Properties predicted by machine learning for real and hypothetical materials:

crystal  symmetry  case  functional  remark  result
Ag2CaSe2  P-3m1, trigonal  -  ML-DFT (r2SCAN)  without LO-TO splitting  highest Γ-point phonon frequency 198 cm-1
FGe3O5  Pc, monoclinic  -  ML-r2SCAN+U  -  effective mass of electrons 0.65 m0
InAs (110)–IrO2 interface  -  -  ML-DFT (r2SCAN)  -  interfacial energy -1.37 J/m2
N4NiOPdSb2Ti4  P6_3/mmc, hexagonal  -  ML-DFT (r2SCAN)  -  elastic shear modulus 55 GPa
ZnSb2S4  Fd-3m  -  ML-hybrid DFT (HSE06)  -  electronic dielectric constant 9.4
Al8Mn4Y  I4/mmm, tetragonal  Mn_Al + Al_Mn antisite pair, charge: 0  ML-DFT (r2SCAN)  -  formation energy of a close antisite pair 1.03 eV
amorphous lutetium-phosphorus-selenium (60 at.% Lu, 22 at.% P and 18 at.% Se)  -  -  ML-r2SCAN+rVV10  a learned potential made the glass  gravimetric density 9.70 g/cm3
Cs2Se3  Cmc21  (100) surface  ML-r2SCAN+rVV10  -  surface formation energy 0.27 J/m2
SrLaMnTe4  Pc  -  ML-r2SCAN+U  without LO-TO splitting  highest Γ-point phonon frequency 197 cm-1
iron-carbon metallic glass (87 at.% Fe and 13 at.% C, ρ = 2.435 g/cm³)  -  -  ML-DFT (r2SCAN)  a learned potential made the glass  static relative permittivity 13.2
interface of β-(AlxGa1−x)2O3 (x = 0.75) with β-AlInxGa1−xO3 (x = 0.25) on a (001) β-Al1.5Ga0.5O3 substrate  -  -  an ML model of a dielectric-dependent hybrid with spin–orbit coupling  this method failed a lab check  Ec(β-AlIn0.25Ga0.75O3) - Ec(β-Al1.5Ga0.5O3) -0.91 eV
RbH5P2O8  C2/c  -  ML-DFT (r2SCAN)  -  effective mass of electrons 0.53 m0
AsCo5O8  R-3m, rhombohedral  -  ML-r2SCAN+U  -  elastic shear modulus 68 GPa
Y3NS3  Pnma  -  ML-DFT (r2SCAN)  -  bulk modulus B 74 GPa
a-B-Al-P-Nb-O (cation ratio B:Al:P:Nb = 58:22:11:9)  -  -  ML-DFT (r2SCAN)  a learned potential made the glass  static relative permittivity 5.06
O12RhW3  P1, triclinic  -  ML-r2SCAN+U  -  estimated electronic band gap 0.46 eV
tantalum metal (Ta)  P6_3/mmc, hexagonal  dilute-limit Cu incorporation  ML-DFT (r2SCAN)  -  solution energy referenced to the solute's elemental chemical potential 0.57 eV
Fr3Rb2Ru5S10  C2/c  -  ML-r2SCAN+rVV10  -  effective mass of electrons 10.5 m0
interface of Si1−xGex (x = 0.96875) with In0.6875Al0.125Ga0.1875P on a (110) Si substrate  -  -  ML-HSE06 with spin–orbit coupling  this method failed a lab check  Ev(Si0.03125Ge0.96875) - Ev(In0.6875Al0.125Ga0.1875P) 0.97 eV
cadmium(II) telluride (CdTe)  F-43m, cubic  Br_{Te}  ML-hybrid DFT (HSE06)  further charges may be stable  ε(+1/0) − Ev 1.57 eV
monolayer Sb2Te3 on HfTe2  -  -  ML-r2SCAN+rVV10  -  work per unit area to rigidly separate the interface 0.25 J/m2
PdS5V2  C2/m, monoclinic  -  ML-DFT (r2SCAN)  -  elastic shear modulus 21.3 GPa
Ti2TaN3  C2/m  (010) surface  ML-DFT (r2SCAN)  -  workfunction 2.84 eV
Ba2MgOSr  P4/mmm, tetragonal  -  ML-DFT (r2SCAN)  -  bulk modulus B 28.8 GPa